Values estimated by a neural network for possibly hypothetical materials (not calculations).

- K4TlRh3O8 (No. 166): ML-HSE estimated band gap 2.55 eV
- CaNi2SiP (No. 107): ML-HSE estimated band gap 0.00 eV
- Cu2MgSiO5 (No. 3): ML-HSE estimated band gap 3.44 eV
- K2SrMgCl6 (No. 18): ML-HSE estimated band gap 6.52 eV
- SbTe2F6 (No. 14): ML-HSE estimated band gap 1.36 eV
- Mn16ZnCd7S24 (No. 91): ML-HSE estimated band gap 2.45 eV
- AgAcMo2O8 (No. 164): ML-HSE estimated band gap 4.79 eV
- PtGa2SiO6 (No. 9): ML-HSE06+D3 estimated band gap 3.10 eV